Estimated by a model fitted to DFT

estimated r2SCAN+rVV10 run on Fm-3m Na2S(111) on P4/nmm BiOI(001) finished: work per unit area to separate the interface into two free surfaces = 0.26 J/m²
estimated r2SCAN+rVV10 run on dimolybdenum carbide (111) (ζ-Fe2N structure)/CuPd (110) interface (remark: this method has passed no lab check, and failed one on pairs that react) finished: reversible work per unit area to separate the interface into two free surfaces = 3.53 J/m²
estimated r2SCAN+rVV10 run on I4/mmm Sr3Ti2O7(001) on F-43m ZnSe(110) finished: work per unit area to separate the interface into two free surfaces = 0.67 J/m²
estimated r2SCAN+rVV10 run on Sr3Ti2O7 (001) with a nickel antimonide (10-10) overlayer (remark: this method failed a lab check: work of separation) finished: work per unit area to separate the interface into two free surfaces = 0.65 J/m²
estimated r2SCAN+rVV10 run on Ge2ON2 (100) with a hexagonal cobalt (10-11) overlayer (remark: this method failed a lab check: work of separation) finished: work per unit area to separate the interface into two free surfaces = 2.49 J/m²
estimated r2SCAN+rVV10 run on P6/mmm HfB2(11-20) on Fm-3m ScSe(100) finished: work per unit area to separate the interface into two free surfaces = 2.35 J/m²
estimated r2SCAN+rVV10 run on V3S (100) with a ruthenium (0001) overlayer finished: work per unit area to separate the interface into two free surfaces = 4.28 J/m²
estimated r2SCAN+rVV10 run on titanium dioxide (110) (P42/mnm) with a silver (100) overlayer (remark: this method failed a lab check: work of separation) finished: work per unit area to separate the interface into two free surfaces = 0.82 J/m²
estimated r2SCAN+rVV10 run on TiAlN2 (001) [rock salt (100)] with a cadmium (0001) overlayer finished: work per unit area to separate the interface into two free surfaces = 1.21 J/m²
estimated r2SCAN+rVV10 run on Pmmm KAuO2(001) on I-42d ZnSnSb2(101) finished: work per unit area to separate the interface into two free surfaces = 0.48 J/m²
estimated r2SCAN+rVV10 run on Fm-3m Ba2MgWO6(110) on F-43m TiNiSn(110) finished: work per unit area to separate the interface into two free surfaces = 1.58 J/m²
estimated r2SCAN+rVV10 run on Ge2ON2 (100) with a tin tungstate (010) overlayer finished: work per unit area to separate the interface into two free surfaces = 1.51 J/m²
estimated r2SCAN+rVV10 run on tantalum disilicide (0001) with a PrHg (111) overlayer finished: work per unit area to separate the interface into two free surfaces = 2.46 J/m²
estimated r2SCAN+rVV10 run on chromium antimonide (10-10) with a palladium silicide (10-10) overlayer finished: work per unit area to separate the interface into two free surfaces = 2.11 J/m²
estimated r2SCAN+rVV10 run on P63/mmc Be(10-11) on Fm-3m Li2Se(111) (remark: this method failed a lab check: work of separation) finished: work per unit area to separate the interface into two free surfaces = 0.46 J/m²
estimated r2SCAN+rVV10 run on PdCoO2 (01-15) with a tetragonal molybdenum dioxide (101) overlayer finished: work per unit area to separate the interface into two free surfaces = 2.03 J/m²
estimated r2SCAN+rVV10 run on TmMg (110) with an YAg (110) overlayer finished: work per unit area to separate the interface into two free surfaces = 2.29 J/m²
estimated r2SCAN+rVV10 run on strontium fluoride (111) with a vanadium nitride (100) overlayer (remark: this method failed a lab check: work of separation) finished: work per unit area to separate the interface into two free surfaces = 0.61 J/m²
estimated r2SCAN+rVV10 run on Nb3B4 (101) with a Ba3SnO (100) overlayer finished: work per unit area to separate the interface into two free surfaces = 2.21 J/m²
estimated r2SCAN+rVV10 run on zinc fluoride (101) with a magnesium fluoride (101) overlayer finished: work per unit area to separate the interface into two free surfaces = 1.83 J/m²
estimated r2SCAN+rVV10 run on molybdenum mononitride (10-10) with an yttrium antimonide (100) overlayer finished: work per unit area to separate the interface into two free surfaces = 1.69 J/m²
estimated r2SCAN+rVV10 run on lithium carbonate (001) (zabuyelite structure)/cobalt aluminide (110) interface (remark: this method failed a lab check: a work of adhesion's change between two substrates) finished: reversible work per unit area to separate the interface into two free surfaces = 0.37 J/m²
estimated r2SCAN+rVV10 run on cubic cadmium sulfide (110) with a Sr3SiO (100) overlayer finished: work per unit area to separate the interface into two free surfaces = 1.51 J/m²
estimated r2SCAN+rVV10 run on titanium nitride (100) with a NdZn (100) overlayer finished: work per unit area to separate the interface into two free surfaces = 1.81 J/m²
estimated r2SCAN+rVV10 run on P4/mmm FeNi(100) on Pnma GdAlO3(100) (remark: this method failed a lab check: work of separation) finished: work per unit area to separate the interface into two free surfaces = 1.99 J/m²
estimated r2SCAN+rVV10 run on beryllium (0001) with a Pd13Te3 (111) overlayer finished: work per unit area to separate the interface into two free surfaces = 3.43 J/m²
estimated r2SCAN+rVV10 run on strontium hafnate (010) with a titanium trialuminide (001) overlayer (remark: this method failed a lab check: work of separation) finished: work per unit area to separate the interface into two free surfaces = 1.63 J/m²
estimated r2SCAN+rVV10 run on Nb3B4 (001) with a platinum diselenide (0001) overlayer finished: work per unit area to separate the interface into two free surfaces = 2.12 J/m²
estimated r2SCAN+rVV10 run on Fd-3m Bi2Ru2O7(110) on P4132 Ta3Al2C(110) finished: work per unit area to separate the interface into two free surfaces = 4.72 J/m²
estimated r2SCAN+rVV10 run on monoclinic molybdenum dioxide (10-1) with a zirconium (0001) overlayer finished: work per unit area to separate the interface into two free surfaces = 3.81 J/m²
estimated r2SCAN+rVV10 run on magnesium titanate (0001) (ilmenite structure)/aluminum (111) interface (remark: this method failed a lab check: a work of adhesion's change between two substrates) finished: reversible work per unit area to separate the interface into two free surfaces = 0.71 J/m²
estimated r2SCAN+rVV10 run on In(101) on MgWO4(010) (wolframite structure) (remark: this method failed a lab check: a work of adhesion's change between two substrates) finished: reversible work per unit area to separate the interface into two free surfaces = 0.38 J/m²